Predictions of a model fitted to DFT for possibly hypothetical materials (not calculations).

ML-r²SCAN predicts that Cu₂Ga₃ (space group P4₁32) has a bulk modulus K of 104 GPa. ML-r²SCAN predicts that LiInPtZn (space group F-43m) has a bulk modulus K of 109 GPa. ML-r2SCAN+rVV10 gives KZnPuTe₃ (space group Cmcm) a bulk modulus K of 22.9 GPa. ML-r²SCAN gives Ca₂PtIrN₂ (space group Pmmm) a bulk modulus K of 124 GPa. ML-r²SCAN predicts that InZr₂SiN₅ (space group P6₃/mmc) has a bulk modulus K of 200 GPa. ML-r2SCAN+U gives Ca₂BiVO₆ (space group Cmc2₁) a bulk modulus K of 70 GPa. ML-r²SCAN predicts that CaCuAgAl (space group R3m) has a bulk modulus K of 57 GPa. ML-r2SCAN+rVV10 gives EuGa₂Te₄ (space group Cccm) a bulk modulus K of 29.9 GPa. ML-r²SCAN predicts that Sr₂ErCa₃O₉ (space group P2₁/c) has a bulk modulus K of 97 GPa. ML-r2SCAN+rVV10 gives TlS₂ (space group C2/m) a bulk modulus K of 26.1 GPa. ML-r²SCAN predicts that YbGaAlSe₂S₂ (space group P4) has a bulk modulus K of 42.6 GPa. ML-r²SCAN predicts that Ca₂ZnIn₇ (space group P-4m2) has a bulk modulus K of 45.9 GPa. ML-r²SCAN predicts that TaCo₃TeSe₂S₄ (space group P-1) has a bulk modulus K of 37.5 GPa. ML-r2SCAN+rVV10 predicts that La3RhC4 (space group Immm) has a bulk modulus K of 114 GPa. ML-r²SCAN predicts that Ti₂AgBe₃ (space group P6₃/mmc) has a bulk modulus K of 126 GPa. ML-r²SCAN predicts that Pd₆ZnAl (space group Cmmm) has a bulk modulus K of 172 GPa.